Calculated results with some random noise added

| Crystal | System | Theory | Binding energy of the complex (energy cost of separating the pair) for Al_Ga^0 + V_N^+3 -> (Al_Ga–V_N)^+3 [eV] |
|---|---|---|---|
| wurtzite GaN | vacancy-Al pair (V_N–Al_Ga) | approximate HSE06 hybrid DFT | -0.36 |